formula & symmetry & functional & electron effective mass m* [m₀] \\
\hline
Sb$_{2}$AtIF$_{4}$ & Pmn2$_{1}$ & ML-r2SCAN+rVV10 & 0.72 \\